Surrogate-model predictions for known or invented materials (not first-principles results)

With ML-r2SCAN+rVV10, we obtain for Au(110)/single-layer PbI2 an unrelaxed interfacial cleavage energy of 0.48 J/m^2.